Surrogate-model predictions

tetragonal TiAlN2(001) [rock salt (100)]/L12 Ni3Si(110) stack
functional: ML-predicted r2SCAN+rVV10
work of separation: 3.66 J/m²

C2/m Pt3Si(10-1) on Fm-3m LiBr(110)
functional: ML-predicted r2SCAN+rVV10
remark: this method failed a lab check: work of separation
work of separation: 0.68 J/m²

P4/mmm TiAl(101) on I41/amd SrCu2O2(100)
functional: ML-predicted r2SCAN+rVV10
remark: this method failed a lab check: work of separation
work of separation: 2.05 J/m²

Cmcm TiSi2(001) on P6/mmm ThNi2(10-10)
functional: ML-predicted r2SCAN+rVV10
work of separation: 4.5 J/m²

cubic FeNi3(110)/orthorhombic Ni3B(010) stack
functional: ML-predicted r2SCAN+rVV10
work of separation: 4.7 J/m²

fcc Al(111)/CaCu5-type ThIr5(10-10) stack
functional: ML-predicted r2SCAN+rVV10
work of separation: 4.17 J/m²

rhombohedral Fe2O3(01-12)/monoclinic Nb2O5(100) stack
functional: ML-predicted r2SCAN+rVV10
work of separation: 2.42 J/m²

hexagonal WC(10-10)/trigonal Co2AlSi2(0001) stack
functional: ML-predicted r2SCAN+rVV10
work of separation: 3.35 J/m²

Pm-3m TmTl(111) on P-3m1 AgScSe2(10-12)
functional: ML-predicted r2SCAN+rVV10
remark: this method failed a lab check: work of separation
work of separation: 1.65 J/m²

monoclinic CuAl(001)/tetragonal Ba2ZnN2(001) stack
functional: ML-predicted r2SCAN+rVV10
remark: this method failed a lab check: work of separation
work of separation: 1.45 J/m²

film of Sc(0001) on N-terminated antiperovskite-type Ti3AlN(001)
functional: ML-predicted r2SCAN+rVV10
remark: this method has passed no lab check, and failed one on pairs that react
work of separation: 3.11 J/m²

tetragonal VNi3(001)/L12 NbRh3(100) stack
functional: ML-predicted r2SCAN+rVV10
work of separation: 5.16 J/m²

orthorhombic Sr3Sn2O7(100)/rock-salt LiF(100) stack
functional: ML-predicted r2SCAN+rVV10
work of separation: 0.62 J/m²

rock-salt NdTe(100)/hexagonal LaBr3(11-20) stack
functional: ML-predicted r2SCAN+rVV10
remark: this method failed a lab check: work of separation
work of separation: 0.5 J/m²

anti-ThCr2Si2-type Gd2BiO2(103)/hexagonal Cd(10-10) stack
functional: ML-predicted r2SCAN+rVV10
work of separation: 0.67 J/m²

P4/mbm Nb3Si2(100) on I41md NbAs(103)
functional: ML-predicted r2SCAN+rVV10
work of separation: 2.88 J/m²

film of Cu(001) on anti-rutile-type Ti2N(111)
functional: ML-predicted r2SCAN+rVV10
remark: this method has passed no lab check, and failed one on pairs that react
work of separation: 2.85 J/m²

Pm-3m Ti3AlN(110) on P4/nmm LaCuOS(102)
functional: ML-predicted r2SCAN+rVV10
remark: this method failed a lab check: work of separation
work of separation: 2.3 J/m²

orthorhombic Pd2B(010)/enargite Cu3AsS4(010) stack
functional: ML-predicted r2SCAN+rVV10
remark: this method failed a lab check: work of separation
work of separation: 1.37 J/m²

fcc Pt(111)/orthorhombic GeAsSe(001) stack
functional: ML-predicted r2SCAN+rVV10
remark: this method failed a lab check: work of separation
work of separation: 1.42 J/m²

orthorhombic YGe(001)/cubic SrMg(111) stack
functional: ML-predicted r2SCAN+rVV10
work of separation: 1.53 J/m²

rhombohedral Ti5Al2C3(0001)/hexagonal WS2(0001) stack
functional: ML-predicted r2SCAN+rVV10
remark: this method failed a lab check: work of separation
work of separation: 2.43 J/m²

Cr(110) on SiC(11−20) (4H structure)
functional: ML-predicted r2SCAN+rVV10
remark: this method failed its lab check
work of separation: 3.76 J/m²

cubic HfN(100)/trigonal SnSe2(0001) stack
functional: ML-predicted r2SCAN+rVV10
remark: this method failed a lab check: work of separation
work of separation: 1.79 J/m²